| formula | symmetry | case | theory | remark | result |
|---|---|---|---|---|---|
| BaCuSF | P4/nmm | - | ML-DFT-r2SCAN | - | high-frequency dielectric constant ε$_{∞}$ 5.07 |
| PdBaSi$_{2}$O$_{7}$ | P$\bar{1}$ | - | ML-DFT-r2SCAN | - | bulk modulus B$_{0}$ 85 GPa |
| TbCO | Pbcn | - | ML-DFT-r2SCAN | - | shear modulus 43.2 GPa |
| CuTl$_{2}$Br$_{5}$ | I4mm | - | ML-r2SCAN+rVV10 | - | predicted bandgap energy 0.19 eV |
| Ni$_{9}$ZrHf$_{2}$ | P6$_{3}$/mmc | - | ML-DFT-r2SCAN | - | plasma energy 2.19 eV |
| La6PdO12 | R-3 | Pd and La on each other's sites, charge: 0 | ML-DFT-r2SCAN | - | close anti-site pair energy 1.98 eV |
| Cu3BO6 | Pnma | O migration by the vacancy mechanism, charge: 2, path: the easiest | ML-HSE06 on a learned potential's paths | - | migration energy barrier 1.02 eV |
| P63/mmc MgMoN2(10-12) on P4/nmm ThOTe(001) | - | - | ML-r2SCAN+rVV10 with HSE06 band edges | - | valence band offset ΔE$_{v}$ (positive if lower in ThOTe) 0.58 eV |
| Ru$_{3}$Sb on top of a-HfSiO$_{4}$ | - | - | ML-DFT-r2SCAN | a learned potential made the glass; this method failed a lab check | effective work function 4.74 eV |
| amorphous Si$_{0.58}$Zr$_{0.22}$Mg$_{0.2}$O$_{0.72}$N$_{0.72}$ | - | - | ML-r2SCAN with HSE06's shift | a learned potential made the glass; this method failed a lab check | predicted optical band gap E$_{g}$ from the Tauc plot 3.80 eV |
| Si$_{13}$H$_{14}$ClN$_{5}$ | P$\bar{1}$ | - | ML-DFT-HSE06 | - | predicted bandgap energy 3.25 eV |
| InYSe$_{3}$ | Cmmm | - | ML-DFT-r2SCAN | - | high-frequency dielectric constant ε$_{∞}$ (r2SCAN) 6.86 |
| Al$_{4}$MgAs$_{4}$Se | R3m | - | ML-DFT-r2SCAN | - | high-frequency dielectric constant ε$_{∞}$ 7.27 |
| VGaCuS$_{4}$ | Imma | - | ML-DFT-r2SCAN | - | predicted bandgap energy 0.00 eV |
| TmCu2Sn2 | I4/mmm | - | ML-DFT-r2SCAN | - | plasma energy 4.62 eV |
| InSbTeSe$_{2}$ | P2$_{1}$ | neutral Te monovacancy (V$_{\mathrm{Te}}$), at the Te-rich extreme | ML-r2SCAN+rVV10 | - | energy of formation 1.50 eV |
| Sm$_{2}$Si$_{2}$O$_{7}$ (samarium disilicate) | P2$_{1}$/c | - | ML-DFT-r2SCAN | - | effective mass of holes 3.7 m_0 |
| Ba4Si11OsO16 | P1 | (001) surface | ML-DFT-r2SCAN | - | E$_{surf}$ 0.79 J/m2 |
| rhombohedral PrAlO$_{3}$(11$\bar{2}$0)/Ruddlesden-Popper Ba$_{2}$ZrS$_{4}$(001), fit 2 | - | - | ML-r2SCAN+rVV10 | this method failed a lab check | work of separation (WoS) 0.80 J/m2 |
| Li2Ca3Y3Rh16 | P42/mmc | - | ML-DFT-r2SCAN | - | enthalpy of formation -0.42 eV per atom |
| cubic ScAs(100)/tetragonal KrF$_{2}$(101) | - | - | ML-r2SCAN+rVV10 | this method failed a lab check | work of separation (WoS) 3.08 J/m2 |
| Li$_{4}$Sb$_{3}$AsN$_{8}$ | P$\bar{3}$ | - | ML-r2SCAN+rVV10 | - | effective mass of holes 1.82 m_0 |
| Zn$_{3}$Sb$_{2}$ (trizinc diantimonide) | P4$_{2}$/nmc | (101)-oriented surface | an ML model of the study of adsorption in HSE06+D4 (starting from r2SCAN's structures) | - | energy of adsorption of CO from the D4-corrected HSE06 hybrid functional -0.39 eV |
| AlZnY$_{2}$ | P4/mmm | - | ML-DFT-r2SCAN | - | plasma energy 3.53 eV |